Estimated by a model fitted to DFT

## quartz-type GeO2, substitutional Zn on the Ge site with Se on the O sublattice as its nearest neighbour
ML-HSE06 results
binding energy with pair and constituents neutral: 2.99 eV

## HfSiO4 (I41/amd), Ar on interstitial sites, q = 0, zircon-type
ML-estimated r2SCAN results
migration barrier: 0.19 eV

## wurtzite GaN, nearest-neighbor pair of a sodium atom at an interstitial site and interstitial nitrogen
ML-predicted HSE06 results
binding energy for all-neutral constituents: 1.82 eV

## 4H-SiC, S substituting for C directly beside the Sn-on-C substitution
surrogate HSE06 results
defect-pair binding energy for S_C(0) + Sn_C(0) → S_C–Sn_C(0): 0.06 eV

## bulk 2H-molybdenum(IV) sulfide (P63/mmc), vanadium interstitial migration, 2+ charge state
estimated hybrid DFT (HSE06) results
migration barrier: 1.43 eV

## C, Ti_C-V_C pair in the -1 charge state, diamond-cubic
surrogate HSE06 results
hopping barrier for long-range diffusion: 7.79 eV

## zinc-blende AlAs, substitutional La on the Al site paired with a single C atom replacing As at nearest-neighbour distance
surrogate HSE06 results
defect-pair binding energy for C_As(-1) + La_Al(0) → C_As–La_Al(-1): 0.4 eV

## rock-salt MgO, C on Mg's site next to C on Mg's site
surrogate HSE06 results
binding energy for all-neutral constituents: 4.84 eV

## monoclinic ZrO2, nearest-neighbor pair of silicon on the zirconium site and indium replacing a zirconium atom
surrogate HSE06 results
fixed-charge binding energy (q = +1): 0.59 eV

## baddeleyite-type HfO2, C at a site normally held by O directly beside a single Mn atom replacing Hf
surrogate HSE06 results
fixed-charge binding energy for C_O(+3) + Mn_Hf(-1) → C_O–Mn_Hf(+2): 3.22 eV

## anatase TiO2, nearest-neighbour configuration of a single Na interstitial and Hf on the Ti sublattice
ML-HSE06 results
binding energy evaluated at mid-gap: -0.07 eV

## InGaZnO4 (P2/m), Ca_Ga-V_In pair, an ordered alloy
estimated HSE06 results
remark: shallow levels aren't counted
0/-1 level, VBM-referenced: 1.25 eV

## HfZrO4 (Pc), one As atom in place of a host O atom and one Co atom in an interstitial position side by side, an ordered alloy
ML-HSE06 results
remark: shallow levels aren't counted
charge transition level (+2/+1) below the conduction band minimum: 3.32 eV

## β-Ga2O3, Ga interstitial immediately neighbouring the Li_i defect
surrogate HSE06 results
remark: shallow levels aren't counted
energy of the +2/0 transition above the valence band top: 4.13 eV

## silicon, Pt on Si's site next to interstitial Si
ML-estimated HSE06 results
complex binding energy for total charge +1: 2.32 eV

## diamond-cubic Ge (Fd-3m), Pd on the Ge site paired with Zn replacing a Ge atom
ML-estimated HSE06 results
binding energy (positive if they attract) (Pd_Ge(+1) + Zn_Ge(-2) + h⁺ → Pd_Ge–Zn_Ge(0)): 1.07 eV